Estimates from a network trained on simulations for real and hypothetical materials:

We ran ML-r2SCAN+U on a neutral O-site vacancy in CoPd2ZrO6 (Pmc21) (O-rich) and found that its energy of formation is 2.06 eV. We ran ML-DFT (r2SCAN) on a neutral As-site vacancy in BaCu5As6W (P-3m1) (As-rich) and found that its energy of formation is 1.11 eV. When a neutral S-site vacancy in Sr3Ta8Fe8Sb8S3 (Imm2) (S-rich) is calculated with ML-r2SCAN+rVV10, the energy of formation is 4.19 eV. When a neutral Co-site vacancy in GdCo4B4 (P42/nmc) (Co-rich) is calculated with ML-DFT (r2SCAN), the energy of formation is 1.87 eV. When a neutral Co-site vacancy in Nb6Co6C (Fd-3m) (Co-rich) is calculated with ML-DFT (r2SCAN), the energy of formation is 1.90 eV. We ran ML-DFT (r2SCAN) on a neutral O vacancy in SrZn3Ti4O12 (Im-3) (O-rich) and found that its energy of formation is 4.87 eV. When a neutral Ge-site vacancy in Er4Rh7Ge6 (Im-3m) (Ge-rich) is calculated with ML-DFT (r2SCAN), the energy of formation is 2.89 eV. We ran ML-DFT (r2SCAN) on a neutral Cl-site vacancy in GdSeCl (P4/nmm) (Cl-rich) and found that its energy of formation is 4.03 eV. We ran ML-DFT (r2SCAN) on a neutral Sm-site vacancy in CaSm2Si3O10 (P21/m) (Sm-rich) and found that its energy of formation is 15.20 eV. When a neutral P-site vacancy in Eu3SiP3 (P21/c) (P-rich) is calculated with ML-r2SCAN+rVV10, the energy of formation is 2.84 eV. We ran ML-r2SCAN+rVV10 on a neutral Ni-site vacancy in Rb3Au3Ni8 (C2/c) (Ni-rich) and found that its energy of formation is 0.30 eV. We ran ML-DFT (r2SCAN) on a neutral O-site vacancy in C10H12Br2O4 (P21/c) (O-rich) and found that its energy of formation is 2.28 eV. We ran ML-DFT (r2SCAN) on a neutral Tb vacancy in Tb3Cu4Ge4 (P-62m) (Tb-rich) and found that its energy of formation is 4.29 eV. When a neutral N vacancy in La2CaN (Cmcm) (N-rich) is calculated with ML-DFT (r2SCAN), the energy of formation is 3.40 eV. When a neutral S vacancy in AgNi2PtS4 (P42/m) (S-rich) is calculated with ML-DFT (r2SCAN), the energy of formation is 2.41 eV. When a neutral Y-site vacancy in YCu3Sc2S6 (P63/m) (Y-rich) is calculated with ML-r2SCAN+rVV10, the energy of formation is 7.27 eV.